Estimates for ideal, clean interfaces

Crystal; Theory; Remark; Work of separation W_sep [J m⁻²]
Ir(111)/MoSi-terminated Mo3Si(001) stack; surrogate r²SCAN+rVV10; this method has passed no lab check, and failed one on pairs that react; 4.83
hexagonal Sc5Si3(10-10)/tetragonal Pt3Ge(112) interface; surrogate r²SCAN+rVV10; -; 4.61